BaMgH₄ (Cmc2₁, No. 36)
functional: ML-DFT (r2SCAN)
lattice vibrational free energy at 1000 K: -104 meV/atom

SrRuF6 (R-3)
functional: ML-r2SCAN+U
D_calc: 4.09 g cm⁻³

SrY₄Mg₈As₂P₈ (P1̄, No. 2)
functional: ML-r2SCAN+rVV10
hole effective mass along [001]: 0.57 mₑ

Fe₅(SO₃)₆Cl₂ (P1, No. 1)
functional: ML-r2SCAN+U+rVV10
bandgap pressure coefficient αP: -19 meV/GPa

ScMgY₃ (P2₁/m, No. 11)
functional: ML-DFT (r2SCAN)
cell volume per atom: 29.6 Å3/atom

Sr3Sc2Co12Ge3P3 (Pm)
functional: ML-DFT (r2SCAN)
imaginary part of the interband dielectric function at 0.5 eV: 39.5

MgPoO₃ (Pna2₁, No. 33)
functional: ML-hybrid DFT (HSE06)
D_calc: 7.19 g cm⁻³

Mn₃Ni₂Sb₃HO₁₃ (P2₁/m, No. 11)
functional: ML-r2SCAN+U
K/G: 2.22

Fr2ThF6 (P-62m)
functional: ML-DFT (r2SCAN)
sum of infrared (IR) band intensities: 2098 km/mol

Tc₂CoRu (Pmmn, No. 59)
functional: ML-DFT (r2SCAN)
lattice vibrational free energy at 200 K: 18.7 meV/atom

K2TcF6 (P-3m1)
functional: ML-DFT (r2SCAN)
C44: 17.7 GPa

Tl2PdI4 (P4/mmm)
functional: ML-DD-r2SCANH with spin-orbit coupling
minimum direct energy gap less the fundamental gap with the dielectric-dependent hybrid DD-r²SCANH: 0.377 eV

TlCeTe₂ (P3̄m1, No. 164)
functional: ML-r2SCAN+rVV10
volume dependence of the magnetic moment, ∂ln m/∂ln V: 0.10

Si₂H₆ClCuTe (P2₁/c, No. 14)
functional: ML-r2SCAN+rVV10
C66: 5.4 GPa

Sb₂Si₃S₆ (I4̄3m, No. 217)
functional: ML-hybrid DFT (HSE06)
αe: 46.5 Å³ per formula unit

ZrNi₂Ga contact on H-terminated diamond (001)
functional: ML-r2SCAN with HSE06 band edges
remark: this method failed a lab check
hole Schottky barrier: 0.79 eV

AlBSb₂O₈ (P4̄3n, No. 218)
functional: ML-r2SCAN+U and HSE06
band center of the strongest IR absorption: 819 cm^-1

Sc₄AlTlGa₂Te₁₂ (Pmn2₁, No. 31)
functional: ML-hybrid DFT (HSE06)
refractive index n: 3.06

Pd₂GeF₆ (P1̄, No. 2)
functional: ML-DFT (r2SCAN)
ionic contribution to the dielectric constant: 2.81

Ho₈SiAs₄Ge₃ (R3̄m, No. 166)
functional: ML-DFT (r2SCAN)
luminous transmittance of a 10 nm thick film: 40.3 %

InFeO₂ (R3̄m, No. 166)
functional: ML-DFT (r2SCAN)
quasi-static Q_LSPR (−ε1/ε2) at 633 nm: 0.27

SrPtAu (Pnma)
functional: ML-DFT (r2SCAN)
imaginary part of the interband dielectric function at 0.75 eV: 18.7

Sr₃Ni₂In₇ (R3̄m, No. 166)
functional: ML-DFT (r2SCAN)
luminous transmittance of a 10 nm thick film: 29.4 %

Mg₃Pt₄Bi₄ (Imm2, No. 44)
functional: ML-r2SCAN+rVV10
total density of states (TDOS) at EF: 0.343 per eV per atom

Sc₄Pd₃Zn (P4/mmm, No. 123)
functional: ML-DFT (r2SCAN)
imaginary part of the interband dielectric function at 2 eV: 6.37

NbCuRu (Imma)
functional: ML-DFT (r2SCAN)
imaginary part of the interband dielectric function at 5 eV: 10.6

C₁₂H₁₂Li₃N₈ (P1̄, No. 2)
functional: ML-r2SCAN+rVV10
Debye-averaged speed of sound: 2.61 km/s

MnPd₄Cu₃ (P4/mmm, No. 123)
functional: ML-DFT (r2SCAN)
electrical resistivity times electron mean free path (ρ·λ) for transport along the best axis: 13.5 ×10⁻¹⁶ Ω m²

TiTaW (C2/m, No. 12)
functional: ML-DFT (r2SCAN)
C66: 76.6 GPa

Y₃Ga₄Au₂ (C2/m, No. 12)
functional: ML-DFT (r2SCAN)
reflectance at a wavelength of 633 nm: 55.5 %

RbAlCl₄ (Pnma, No. 62)
functional: ML-r2SCAN+rVV10
electron effective mass for density of states calculations: 0.43 mₑ

Cu3AsSe2Te2 (C2), neutral Cu vacancy
functional: ML-DFT (r2SCAN)
total magnetic moment change ΔM upon vacancy formation: 0.000 Bohr magnetons